Predictions of a model fitted to DFT for real and hypothetical materials.

formula & symmetry & system & method & median vg (heat carriers) [km s⁻¹] \\
\hline
perovskite ScErO₃ & - & temperature: 300 K & ML-r2SCAN meta-GGA & 2.93 \\
GdY₂MnCo₄O₁₂ & C2/m, #12 & temperature: 300 K & ML-r2SCAN+U & 3.32 \\